Surrogate-model predictions

When the NbSb$_{2}$ (20$\bar{1}$) [C2/m]/Bi$_{2}$Ru$_{2}$O$_{7}$ (100) [Fd$\bar{3}$m] interface is calculated with ML-r2SCAN+rVV10, the interfacial work of separation is 1.32 J m⁻². We ran ML-r2SCAN+rVV10 on Pm-3m FeCo(110) on Cmcm V2B3(111) and found that its interfacial work of separation is 4.2 J m⁻². When P6/mmm YGa2(11-20) on Im-3m Nb(110) is calculated with ML-r2SCAN+rVV10, the interfacial work of separation is 3.08 J m⁻². When Au (111) on top of V-terminated VB$_{2}$ (0001) (aluminium diboride type) is calculated with ML-r2SCAN+rVV10 (remark: this method has passed no lab check, and failed one on pairs that react), the interfacial work of separation is 4.3 J m⁻². We ran ML-r2SCAN+rVV10 on the Gd$_{2}$BiO$_{2}$ (101) [I4/mmm]/PbCl$_{2}$ (101) [Pnma] interface (remark: this method failed a lab check: work of separation) and found that its interfacial work of separation is 1.04 J m⁻². We ran ML-r2SCAN+rVV10 on the LaCu$_{2}$ (0001) [P6/mmm]/Nb$_{3}$Au (100) [Pm$\bar{3}$n] interface and found that its interfacial work of separation is 3.55 J m⁻². We ran ML-r2SCAN+rVV10 on I-42m Cu2ZnSiTe4(110) on Immm RbO(001) and found that its interfacial work of separation is 0.38 J m⁻². When the ScAl$_{3}$ (110) [Pm$\bar{3}$m]/LaH$_{2}$ (110) [Fm$\bar{3}$m] interface is calculated with ML-r2SCAN+rVV10, the interfacial work of separation is 1.99 J m⁻². We ran ML-r2SCAN+rVV10 on P63/mmc ScTe(10-13) on P63/mmc Ru(10-11) and found that its interfacial work of separation is 3.21 J m⁻². We ran ML-r2SCAN+rVV10 on P-421m BaSe3(101) on F-43m ZnTe(111)B and found that its interfacial work of separation is 0.43 J m⁻². We ran ML-r2SCAN+rVV10 on Be (0001) on top of GaN (10$\bar{1}$0) (wurtzite type) (remark: this method failed its lab check) and found that its interfacial work of separation is 1.92 J m⁻². When the Na (110) [Im$\bar{3}$m]/ZnSnP$_{2}$ (101) [I$\bar{4}$2d] interface is calculated with ML-r2SCAN+rVV10 (remark: this method failed a lab check: work of separation), the interfacial work of separation is 1.33 J m⁻². When the ZrB$_{2}$ (0001) [P6/mmm]/WSi$_{2}$ (001) [I4/mmm] interface is calculated with ML-r2SCAN+rVV10, the interfacial work of separation is 4.7 J m⁻². We ran ML-r2SCAN+rVV10 on Sr (111) on top of TiSi$_{2}$ (001) (C54 structure) (remark: this method has passed no lab check, and failed one on pairs that react) and found that its interfacial work of separation is 1.55 J m⁻². We ran ML-r2SCAN+rVV10 on the BaWO$_{4}$ (001) [I4$_{1}$/a]/KZnF$_{3}$ (100) [Pm$\bar{3}$m] interface and found that its interfacial work of separation is 0.95 J m⁻². When P63/m Nb3Se4(10-10) on Fm-3m Au(110) is calculated with ML-r2SCAN+rVV10, the interfacial work of separation is 1.5 J m⁻². When P2/c InTaO4(110) on Pnma YAlO3(100) is calculated with ML-r2SCAN+rVV10, the interfacial work of separation is 1.6 J m⁻². When the ZrTe (10$\bar{1}$1) [P$\bar{6}$m2]/La (110) [Fm$\bar{3}$m] interface is calculated with ML-r2SCAN+rVV10, the interfacial work of separation is 2.23 J m⁻². When the TaTe$_{4}$ (100) [P4/mcc]/Os (0001) [P6$_{3}$/mmc] interface is calculated with ML-r2SCAN+rVV10, the interfacial work of separation is 1.61 J m⁻². When the Hf (10$\bar{1}$0) [P6$_{3}$/mmc]/Ir (111) [Fm$\bar{3}$m] interface is calculated with ML-r2SCAN+rVV10, the interfacial work of separation is 5.71 J m⁻². When the YSi$_{2}$ (10$\bar{1}$1) [P6/mmm]/Bi$_{2}$SiO$_{5}$ (110) [Cmc2$_{1}$] interface is calculated with ML-r2SCAN+rVV10 (remark: this method failed a lab check: work of separation), the interfacial work of separation is 1.29 J m⁻². When Li (110) on top of Nb$_{2}$O$_{5}$ (100) (B-type pentoxide type) is calculated with ML-r2SCAN+rVV10 (remark: this method failed a lab check: a work of adhesion's change between two substrates), the interfacial work of separation is 2.26 J m⁻². When Fm-3m Ag(100) on Immm LiC(101) is calculated with ML-r2SCAN+rVV10 (remark: this method failed a lab check: work of separation), the interfacial work of separation is 0.61 J m⁻². We ran ML-r2SCAN+rVV10 on the SrCO$_{3}$ (101) [Pnma]/GeAsSe (001) [Pnna] interface and found that its interfacial work of separation is 0.26 J m⁻².